# Approximate values from a learned model for real and hypothetical materials (not calculations)

ML-r2SCAN+rVV10 gives amorphous Se77Te21Ge2 (remark: a learned potential made the glass) a mass per unit volume of 4.62 g/cm3. ML-r2SCANh predicts that Lu2O6U (space group No. 15) has an εs of 18.0. ML-r2SCAN+rVV10 predicts that a (013) slab of Cs5InTe4 (space group No. 23) has an ionization energy of 3.29 eV. ML-r²SCAN predicts that Ca2I2O4SiSn (space group No. 2) has a modulus of elasticity in shear of 14.0 GPa. ML-r²SCAN gives Ge4Hg3S3SrTe9 (space group No. 14) an electron band mass of 0.40 m_0. ML-HSE06 gives Sb incorporated on the O sublattice (Sb_O) in O7Si2Y2 (space group No. 12) (remark: further charges may be stable) a (0/-) thermodynamic transition level above the valence band edge of 4.05 eV. ML-r²SCAN predicts that Cl3CsK (space group No. 20) has an electron band mass of 10.0 m_0. ML-r2SCAN+rVV10 gives Co(0001) on Ta-ended Ta2N(10−11) (ε-Fe2N structure) (remark: this method failed a lab check) a work of separation of 4.69 J/m^2.